Approximate values from a learned model for real and hypothetical materials

With an ML model of a dielectric-dependent hybrid + spin-orbit coupling, we obtain for the β-(Al₀.₆₂₅Ga₀.₃₇₅)₂O₃/β-Al₀.₇₅In₀.₂₅GaO₃ heterojunction, strained to β-Al₀.₇₅Ga₁.₂₅O₃ (−201) (remark: this method failed a lab check) a hole barrier from the first layer into the second of -0.41 eV.

Calculations on amorphous As79Sc21 oxide with an ML model of a learned potential yield a density of 3.56 g/cm³.

Calculations on AuAl2 on ZnS(001) with ML-r2SCAN with HSE06 band edges (remark: this method failed a lab check) yield an electron barrier of 1.16 eV.

With an ML model of the study of adsorption in HSE06+D4 (starting from r2SCAN's structures), we obtain for a (11-20) slab of BaSrIr₂Se₆ (space group R3m) an adsorption energy of CO by HSE06+D4 of -1.92 eV.